Neural-network predictions for real and hypothetical materials.

According to ML-r²SCAN+rVV10, the hexagonal Ca₅Sb₃ (0001) surface [P6₃/mcm, hexagonal] has an E_vac − E_F of 2.16 eV.
At the ML-r²SCAN level, hexagonal CaHfO₁₃Sr₆Zr₂ [P6₃mc, hexagonal] shows a valence-band hole effective mass of 4.3 m_0.
At the ML-r²SCAN with hybrid band edges level, amorphous Sc₀.₈Si₀.₂O₀.₉₇N₀.₄₂ in contact with GaN (remark: a learned potential made the glass; this method failed a lab check) shows a conduction band offset (Sc₀.₈Si₀.₂O₀.₉₇N₀.₄₂ relative to GaN) of 1.58 eV.
According to ML-r²SCAN+U and HSE06, MnPo3O8 [C2/c] has a high-frequency dielectric constant of 6.31.
At the ML-r²SCAN with HSE06's shift level, melt-quenched amorphous Te₀.₇₃Ga₀.₁₃Si₀.₁₁As₀.₀₃ (remark: a learned potential made the glass; this method failed a lab check) shows an estimated Tauc gap of 0.79 eV.
According to ML-r²SCAN+rVV10 with HSE06 band edges, Fm-3m Co(111) on P4/nmm LaOF(001), fit 3 (remark: this method failed a lab check) has an n-type Schottky barrier of 3.19 eV.
At the ML-HSE level, Sn(SeCN)F [Pnma] shows a high-frequency dielectric constant of 4.15.
According to ML-r²SCAN, crystalline MoNb/amorphous Al₂O₃, with 4.5 interfacial O atoms per nm² (remark: a learned potential made the glass; this method failed a lab check) has a WF_eff of 4.35 eV.